Predictions of a model fitted to DFT for possibly hypothetical materials (not calculations)

Calculations on the SiH2 bilayer with ML-r²SCAN+rVV10 (remark: this method failed a lab check) yield a separation energy per unit area of 0.135 J/m^2.